ML estimates for possibly hypothetical materials (not simulated directly)

Crystal & Space group & System & Method & Remark & Result \\
\hline
a-Al$_{0.5}$Hf$_{0.41}$Nb$_{0.09}$O$_{1.79}$ & - & - & ML-r2SCAN meta-GGA & a learned potential made the glass & static dielectric constant 14.4 \\
a-Ta$_{0.39}$Co$_{0.38}$B$_{0.14}$Te$_{0.09}$ & - & - & ML-r2SCAN meta-GGA & a learned potential made the glass; the modulus is about 15% above a fully relaxed glass's & Young's modulus 145 GPa \\
Nb & Pm-3n, cubic & dilute Rh impurity & ML-r2SCAN meta-GGA & - & heat of solution from its element -1.56 eV \\
Cs3(SeH)Se & P2/c & (010) surface & ML-r2SCAN+rVV10 & - & ionization energy 3.10 eV \\
MoRhSb & Pnma, orthorhombic & (100) facet & ML-r2SCAN meta-GGA & - & surface energy 1.20 J/m2 \\
Ba$_3$Al$_3$N$_5$ & P-1, triclinic & (011) facet, from the bulk band edges & ML-HSE06 hybrid DFT & - & ionization energy 2.27 eV \\
LaIrFe & P-62m, hexagonal & - & ML-r2SCAN meta-GGA & - & formation energy -0.37 eV/atom \\
Pb$_2$ZrTiO$_6$(110) [perovskite (100)]/HfSiO$_4$(101) interface & - & - & ML-r2SCAN+rVV10 with HSE06 band edges & - & valence offset (film less substrate) 1.16 eV \\
Pb(001) bonded to PdSi(011) & - & - & ML-r2SCAN+rVV10 & this method failed a lab check & work of separation 1.31 J/m² \\
β-(In$_x$Ga$_{1-x}$)$_2$O$_3$ (x = 0.125)–β-AlIn$_x$Ga$_{1-x}$O$_3$ (x = 0.25) heterointerface on β-Al$_{1.5}$In$_{0.5}$O$_3$(001) & - & - & an ML model of a dielectric-dependent hybrid + SOC & this method failed a lab check & hole barrier from the first layer into the second 0.14 eV \\
Hf$_5$Be$_3$CoAs$_2$W & Pm, monoclinic & (011) facet & ML-r2SCAN meta-GGA & - & work function 3.86 eV \\
Ra$_2$La$_3$Nb$_6$O$_{18}$ & C2, monoclinic & - & ML-r2SCAN meta-GGA & - & plasma frequency 3.02 eV \\
SrPtAs2 & P2/m & (10-2) surface & ML-RPBE & - & adsorption energy of H by RPBE -0.05 eV \\
Tl/InAlAs$_2$(001) metal-semiconductor junction & - & - & ML-r2SCAN meta-GGA & - & interface energy 0.62 J/m² \\
FeNiGaSnGe & P3m1, trigonal & - & ML-r2SCAN meta-GGA & - & estimated band gap 0.00 eV \\
C$_{16}$H$_{17}$ClO & P-1, triclinic & - & ML-r2SCAN+rVV10 & - & bulk modulus 11.5 GPa \\
a-SiO$_2$/(Ti,Ga)O$_x$/a-HfO$_2$ (Ti:Ga = 75:25 in the interlayer) & - & - & ML-r2SCAN meta-GGA & a learned potential made the glass; this method failed a lab check; the HfO2 is largely crystalline & threshold shift -0.010 V \\
CdS$_{1-x}$Se$_x$ (x = 0.125)–In$_{0.1875}$Al$_{0.0625}$Ga$_{0.75}$As$_{0.75}$Sb$_{0.25}$ heterointerface on InP$_{0.9375}$Sb$_{0.0625}$(001) & - & - & ML-HSE06 + SOC & this method failed a lab check & hole barrier from the first layer into the second -1.52 eV \\
Au(111) bonded to GaN(11−20) & - & - & ML-r2SCAN+rVV10 & this method failed a lab check & work of separation 1.38 J/m² \\
WC(10-10)/Ni$_2$In$_3$(0001) interface & - & - & ML-r2SCAN+rVV10 & this method failed a lab check & work of separation 2.55 J/m² \\
a-Bi$_{0.62}$Nb$_{0.38}$O$_{1.88}$ & - & - & ML-r2SCAN+rVV10 & a learned potential made the glass & density 7.07 g/cm³ \\
NaLaS2 & R-3m & (10-17) surface, from the bulk band edges & ML-HSE06 hybrid DFT & - & ionization energy 5.63 eV \\
PdTe & Pnma, orthorhombic & - & ML-DFT-LDA & - & estimated band gap 0.00 eV \\
CdAlAsSe & Cc, monoclinic & - & ML-r2SCAN+rVV10 & - & estimated band gap 1.62 eV \\